crystal, symmetry, functional, absorption of a small sphere in water (700 to 1350 nm) [μm²/μm³]
Sc3Ti, P6_3/mmc, ML-r2SCAN, 5.45
TaNbS, I4mm, ML-r2SCAN+rVV10, 4.29
BaZn3, P4/mmm, ML-r2SCAN, 5.54
Sc3RuCu2, P4/mmm, ML-r2SCAN, 8.21
MgCo2Si, P4/mmm, ML-r2SCAN, 5.39
YCo2Pd, R-3m, ML-r2SCAN, 4.40
CuAg5In2, Immm, ML-r2SCAN, 2.20
Sr2Rh4Ga3Al, P-4m2, ML-r2SCAN, 5.01
Y3Co2Sn, P-3m1, ML-r2SCAN, 5.49
ScFe4Cu, F-43m, ML-r2SCAN, 4.22
Ba3Pt2Zn2Al4, P-3m1, ML-r2SCAN+rVV10, 5.89
BaLa6Ga2, P4/mmm, ML-r2SCAN, 4.22
Cu4Ag3Rh2, P2/m, ML-r2SCAN, 3.65
YMg2GeN, Cmcm, ML-r2SCAN, 4.32
La2Ga3PtZn2, Pm, ML-r2SCAN, 4.96
Sr2In3Fe4Sn2, P-62m, ML-r2SCAN, 5.51
W6MnGe, Pm-3, ML-r2SCAN, 3.36
NiPdGa, C2/m, ML-r2SCAN, 5.10
HfNbMo2, P4/mmm, ML-r2SCAN, 3.59
GdPd2In, P63/mmc, ML-r2SCAN, 5.70
Ba2IrPtZn6, Fm-3m, ML-r2SCAN, 9.1
CuHg2, P4/nmm, ML-r2SCAN, 3.52
KRh14Te2, P4/mmm, ML-r2SCAN+rVV10, 2.96
BaRuAs, P2_13, ML-r2SCAN+rVV10, 5.93